Properties predicted by machine learning for known or invented materials (not calculations):

Q: What does ML-r2SCAN give for CoAm$_2$O$_4$(0 1 0) surface (P$\bar{1}$)?
A: The surface energy σ is 1.0 J/m².

Q: What does ML-r2SCAN give for Cd$_2$Sn$_3$Sb$_2$O$_{13}$(0 0 1) surface (P$\bar{1}$)?
A: The surface energy σ is 1.2 J/m².

Task: estimate the ML-r2SCAN result for the (001) surface of Ba2EuV7B2 (P-42m).
Answer: surface energy σ 0.2 J/m²

Q: What does ML-r2SCAN give for Bi$_4$ON(0 0 1) surface (I4$_1$md)?
A: The surface energy σ is 0.2 J/m².

Task: estimate the ML-r2SCAN+rVV10 result for SnSb$_2$As$_2$Se$_8$(1 1 0) surface (Pmc2$_1$).
Answer: surface energy σ 0.3 J/m²

Task: estimate the ML-r2SCAN+U result for InBa$_2$GaO$_5$(4 0 $\bar{1}$) surface (C2/c).
Answer: surface energy σ 1.0 J/m²

Q: What does ML-r2SCAN+U give for Mg$_{16}$CoOs$_3$O$_{20}$(1 3 1) surface (Aea2)?
A: The surface energy σ is 1.4 J/m².

Task: estimate the ML-r2SCAN+U result for fresnoite-type K$_2$V$_3$O$_8$(1 0 0) surface.
Answer: surface energy σ 0.5 J/m²

Q: What does ML-r2SCAN give for C$_{17}$H$_{18}$N$_4$S(0 1 1) surface (P$\bar{1}$)?
A: The surface energy σ is 0.0 J/m².

Task: estimate the ML-r2SCAN result for MgHgZn$_2$S$_4$(1 0 0) surface (I$\bar{4}$).
Answer: surface energy σ 0.6 J/m²

Q: What does ML-r2SCAN give for In$_4$Co$_3$Re$_5$(01$\bar{1}$2) surface (R$\bar{3}$m)?
A: The surface energy σ is 1.6 J/m².

Task: estimate the ML-LDA result for the (010) surface of Mn9SiGe8P2Pd18 (C2/m).
Answer: surface energy σ 1.5 J/m²

Task: estimate the ML-r2SCAN result for Zn$_3$Te$_2$S(1 1 $\bar{2}$) surface (Cc).
Answer: surface energy σ 0.4 J/m²

Task: estimate the ML-r2SCAN result for VNi$_5$Zn$_4$(0 0 1) surface (P4/mmm).
Answer: surface energy σ 1.9 J/m²

Q: What does ML-r2SCAN give for the (010) surface of Ta2Ti2In4PtRh (P1)?
A: The surface energy σ is 1.5 J/m².

Q: What does ML-r2SCAN+U give for NiSb$_3$O$_6$(1 0 $\bar{1}$) surface (P2/c)?
A: The surface energy σ is 0.3 J/m².